Surrogate-model predictions

We ran ML-estimated r2SCAN+rVV10 on I4/mcm CoSn2(100) on Fd-3m Si(100) (remark: this method failed a lab check: work of separation) and found that its work per unit area to separate the interface into two free surfaces is 1.78 J m-2.

When Re (10-10) (P6_3/mmc) on a Pd4S (110) (P-42_1c) substrate is calculated with ML-estimated r2SCAN+rVV10, the work per unit area to separate the interface into two free surfaces is 4.22 J m-2.

When Sm (0001) (P6_3/mmc) on a NbAs (101) (I4_1md) substrate is calculated with ML-estimated r2SCAN+rVV10, the work per unit area to separate the interface into two free surfaces is 3.21 J m-2.

We ran ML-estimated r2SCAN+rVV10 on C (110) (Fd-3m) on a FeSi (110) (P2_13) substrate and found that its work per unit area to separate the interface into two free surfaces is 4.23 J m-2.

We ran ML-estimated r2SCAN+rVV10 on P63/mcm Y5Si3(10-10) on Pnma Nb2C(100) and found that its work per unit area to separate the interface into two free surfaces is 3.37 J m-2.

When Im-3m W(110) on C2/m Nb2Se(001) is calculated with ML-estimated r2SCAN+rVV10, the work per unit area to separate the interface into two free surfaces is 2.52 J m-2.

We ran ML-estimated r2SCAN+rVV10 on the TiSi2 (111) (C49 structure)/Rh (001) interface (remark: this method has passed no lab check, and failed one on pairs that react) and found that its reversible work per unit area to separate the interface into two free surfaces is 4.94 J m-2.

When MoO2 (010) (P2_1/c) on a TiO (001) (C2/m) substrate is calculated with ML-estimated r2SCAN+rVV10, the work per unit area to separate the interface into two free surfaces is 2.31 J m-2.

When HfB2 (10-11) (P6/mmm) on a ThSe2 (100) (Pnma) substrate is calculated with ML-estimated r2SCAN+rVV10 (remark: this method failed a lab check: work of separation), the work per unit area to separate the interface into two free surfaces is 1.14 J m-2.

When Fm-3m NaBr(110) on R-3m KSmS2(10-14) is calculated with ML-estimated r2SCAN+rVV10, the work per unit area to separate the interface into two free surfaces is 0.44 J m-2.

We ran ML-estimated r2SCAN+rVV10 on Li3N (10-10) (P6/mmm) on a HfSe3 (001) (P2_1/m) substrate and found that its work per unit area to separate the interface into two free surfaces is 0.83 J m-2.

When Pd13Te3 (100) (Fd-3m) on a PrOCl (001) (P4/nmm) substrate is calculated with ML-estimated r2SCAN+rVV10 (remark: this method failed a lab check: work of separation), the work per unit area to separate the interface into two free surfaces is 0.61 J m-2.

When the HfO2 (−111) (baddeleyite structure)/Re (0001) interface is calculated with ML-estimated r2SCAN+rVV10 (remark: this method failed a lab check: a work of adhesion's change between two substrates), the reversible work per unit area to separate the interface into two free surfaces is 1.55 J m-2.

We ran ML-estimated r2SCAN+rVV10 on Nb3Se4 (10-10) (P6_3/m) on a HfZrO4 (101) (P-1) [baddeleyite (-101)] substrate (remark: this method failed a lab check: work of separation) and found that its work per unit area to separate the interface into two free surfaces is 1.27 J m-2.

When the PtSi (210) (MnP structure)/Ru (0001) interface is calculated with ML-estimated r2SCAN+rVV10 (remark: this method has passed no lab check, and failed one on pairs that react), the reversible work per unit area to separate the interface into two free surfaces is 3.34 J m-2.

We ran ML-estimated r2SCAN+rVV10 on WC (10-10) (P-6m2) on a V3S (110) (I-42m) substrate and found that its work per unit area to separate the interface into two free surfaces is 4.5 J m-2.

When Pm-3m CuAu3(110) on R-3m Bi(01-12) is calculated with ML-estimated r2SCAN+rVV10, the work per unit area to separate the interface into two free surfaces is 1.5 J m-2.

When P42/mnm Ti2N(110) on P-3m1 ThCu2P2(0001) is calculated with ML-estimated r2SCAN+rVV10 (remark: this method failed a lab check: work of separation), the work per unit area to separate the interface into two free surfaces is 3.2 J m-2.

We ran ML-estimated r2SCAN+rVV10 on the Sr-ended SrHfO3 (010) (orthorhombic perovskite structure)/Pt (111) interface (remark: this method failed a lab check: a work of adhesion's change between two substrates) and found that its reversible work per unit area to separate the interface into two free surfaces is 1.18 J m-2.

We ran ML-estimated r2SCAN+rVV10 on Fd-3m LiGa(111) on I4/mmm Dy2O2Te(103) (remark: this method failed a lab check: work of separation) and found that its work per unit area to separate the interface into two free surfaces is 0.88 J m-2.

When AuSn (10-11) (P6_3/mmc) on a K2PtCl4 (201) (P4/mmm) substrate is calculated with ML-estimated r2SCAN+rVV10 (remark: this method failed a lab check: work of separation), the work per unit area to separate the interface into two free surfaces is 0.32 J m-2.

When P-3m1 TiTe2(0001) on P4/mbm Nb3B2(100) is calculated with ML-estimated r2SCAN+rVV10, the work per unit area to separate the interface into two free surfaces is 1.76 J m-2.

When InGaO3 (11-20) (P6_3/mmc) on a NiO (100) (Fm-3m) substrate is calculated with ML-estimated r2SCAN+rVV10, the work per unit area to separate the interface into two free surfaces is 1.3 J m-2.

We ran ML-estimated r2SCAN+rVV10 on I4/mcm Cr5B3(101) on I-4 ZnAl2Se4(100) (remark: this method failed a lab check: work of separation) and found that its work per unit area to separate the interface into two free surfaces is 1.76 J m-2.